Machine-learning estimates, not calculations

ML-estimated HSE06 gives the Co_i-O_i pair in silicon (remark: shallow levels aren't counted) a location of ε(+1/0) above the valence band edge of 1.11 eV.
ML-HSE06 gives the N_O substitutional defect directly beside interstitial Cr in monoclinic HfO2 (remark: shallow levels aren't counted) a E(0/-1) − E_VBM of 4.1 eV.
ML-predicted HSE06 predicts that a complex of gallium in place of one beryllium atom and scandium at a beryllium site in alpha-BeO (remark: shallow levels aren't counted) has a ε(+2/0) referenced to the valence band edge of 6.15 eV.
surrogate HSE06 gives Cd on Sn's site next to a vacancy of O in rutile SnO2 (remark: shallow levels aren't counted) a ε(+2/+1) above the valence band maximum of 0.12 eV.
ML-HSE06 predicts that the nearest-neighbour configuration of Zn substituting for In and Cu at an interstitial site in bixbyite In2O3 (remark: shallow levels aren't counted) has a ε(+1/0) above the valence band maximum of 2.04 eV.
ML-estimated hybrid DFT (HSE06) predicts that Si on B's site next to interstitial vanadium (V, which isn't a vacancy) in h-BN (P63/mmc) (remark: shallow levels aren't counted) has a (3+/2+) defect level above the top of the valence band of 1.21 eV.
ML-HSE06 predicts that the S_O-V_O complex in HfZrO4 (Pc) (an ordered alloy) (remark: shallow levels aren't counted) has a thermodynamic +4/+2 level above the valence band of 1.8 eV.
surrogate HSE06 predicts that Re substituting for B next to the As-on-B substitution in cubic BAs (F-43m) (remark: shallow levels aren't counted) has a transition level above valence band (+2/+1) of 0.89 eV.
surrogate HSE06 predicts that P on O's site next to Zr on Zn's site in wurtzite ZnO (P63mc) (remark: shallow levels aren't counted) has an energy of the +2/+1 transition above the valence band top of 0.44 eV.
surrogate HSE06 gives a vacancy left by a missing Ge atom and a vacant Ge site side by side in rutile GeO2 (P42/mnm) (remark: shallow levels aren't counted) a transition level for -2/-3 relative to the VBM of 2.09 eV.
ML-estimated HSE06 predicts that the nearest-neighbour pair of substitutional F on the C site and the Cl_i defect in 4H-SiC (remark: shallow levels aren't counted) has a 0/-1 level, VBM-referenced of 2.97 eV.
ML-predicted HSE06 gives a Li atom at an interstitial site beside Zn on the Si site in alpha-quartz SiO2 (remark: shallow levels aren't counted) a transition level above valence band (+1/0) of 0.68 eV.
surrogate HSE06 gives a complex of Ti substituting for Ga and Mo on the Ga sublattice at nearest-neighbour separation in β-Ga2O3 (remark: shallow levels aren't counted) an energy of the +3/+2 transition above the valence band top of 1.69 eV.
ML-estimated HSE06 predicts that Mg on Al's site next to Sb on Al's site in rhombohedral LaAlO3 (remark: shallow levels aren't counted) has a +2/+1 thermodynamic level (from VBM) of 0.06 eV.
ML-HSE06 predicts that Ga at a site normally held by Mo paired with an extra Mn atom between lattice sites at nearest-neighbour distance in 2H-MoS2 (P63/mmc) (remark: shallow levels aren't counted) has a transition level above valence band (0/-1) of 0.68 eV.
ML-estimated HSE06 predicts that a complex of a tantalum atom occupying a silicon site and titanium in place of one silicon atom in beta-Si3N4 (remark: shallow levels aren't counted) has a +1/0 ionization level above the VBM of 2.71 eV.
ML-estimated HSE06 gives a nearest-neighbor pair of substitutional C on the Al sublattice and Be in place of one Al atom in α-Al2O3 (remark: shallow levels aren't counted) a ε(+2/+1) − E_V of 0.84 eV.
ML-HSE06 predicts that the V_O-Cl_i complex in MgO (Fm-3m) (remark: shallow levels aren't counted) has a thermodynamic charge transition level (+1/0) from the valence band of 3.95 eV.
ML-HSE06 hybrid DFT gives a substitutional boron impurity next to a vanadium interstitial in carbon (C) (Fd-3m, no. 227) (remark: shallow levels aren't counted) a (+/0) CTL above the VBM of 3.24 eV.
ML-HSE06 gives a single N interstitial paired with an extra Fe atom between lattice sites at nearest-neighbour distance in bixbyite Sc2O3 (remark: shallow levels aren't counted) a transition level above valence band (0/-1) of 3.96 eV.
ML-HSE06 predicts that I in place of one Se atom paired with a W_i interstitial in 2H-WSe2 (remark: shallow levels aren't counted) has a +2/+1 thermodynamic level (from VBM) of 0.65 eV.
surrogate HSE06 gives C in place of one La atom next to N replacing an O atom in hexagonal La2O3 (remark: shallow levels aren't counted) a transition level above valence band (+5/+4) of 1.55 eV.
surrogate HSE06 gives a nearest-neighbor pair of a beryllium interstitial and a beryllium atom at an interstitial site in wurtzite GaN (remark: shallow levels aren't counted) a (+4/+2) level measured from the valence band maximum of 2.53 eV.
ML-estimated HSE06 predicts that a complex of tellurium in place of one phosphorus atom and the phosphorus vacancy in zinc-blende InP (F-43m) (remark: shallow levels aren't counted) has a position of the +2/0 level above the VBM of 0.81 eV.
surrogate HSE06 predicts that a complex of the Mn_Zr substitutional defect and Ca at a site normally held by Zr at nearest-neighbour separation in monoclinic ZrO2 (remark: shallow levels aren't counted) has a transition level above valence band (-3/-4) of 3.38 eV.
ML-HSE06 gives substitutional Si on the Ga site in the first coordination shell of Li at an interstitial site in cubic GaAs (remark: shallow levels aren't counted) a transition level above valence band (+2/0) of 1.22 eV.
ML-HSE06 gives substitutional La on the In site next to W occupying one In site in CuAu-I ordered InGaAs2 (P-4m2) (an ordered alloy) (remark: shallow levels aren't counted) a ε(+3/+2) above the valence band maximum of 0.05 eV.
ML-estimated HSE06 predicts that Si at a site normally held by Ga paired with O at an interstitial site at nearest-neighbour distance in crystalline InGaZnO4, with Ga and Zn ordered in rows (remark: shallow levels aren't counted) has a +2/+1 ionization level above the VBM of 0.08 eV.
ML-predicted HSE06 gives Pd on Si's site next to interstitial N in SiGe, ordered as zinc blende (the real alloy is random) (remark: shallow levels aren't counted) a +1/0 level, VBM-referenced of 0.08 eV.
surrogate HSE06 gives the Ge vacancy and the Ag-on-Ge substitution on neighbouring sites in diamond-cubic Ge (Fd-3m) (remark: shallow levels aren't counted) a ε(-2/-3) − E_V of 0.66 eV.
estimated HSE06 gives a nearest-neighbor pair of a Fe interstitial and an extra, interstitial C atom in anatase TiO2 (I41/amd) (remark: shallow levels aren't counted) a +3/+2 charge-state transition energy above the VBM of 3.11 eV.
surrogate HSE06 predicts that Cl substituting for N adjacent to the Nb_Si substitutional defect in orthorhombic Si2N2O (remark: shallow levels aren't counted) has a transition level above valence band (+2/+1) of 2.45 eV.